Predictions of a model fitted to DFT for real and hypothetical materials.

When InLuAg₂O₄ in P3̄m1 is calculated with ML-HSE06, the clamped-ion dielectric permittivity ε(∞) is 4.44. When Ge₁₀H₈CdClN₃O₂ in P1̄ is calculated with ML-r2SCAN+rVV10, the hole eff. mass is 1.59 mₑ. We ran ML-r2SCAN on Cs3Al2As3 in P1 and found that its isotropic average of the lattice thermal conductivity tensor at room temperature without isotopic disorder (phonon Boltzmann equation, r2SCAN meta-GGA) is 0.62 W m-1 K-1. We ran ML-r2SCAN+rVV10 on Er4MgTe3 in Cmmm and found that its bulk elastic modulus is 63 GPa.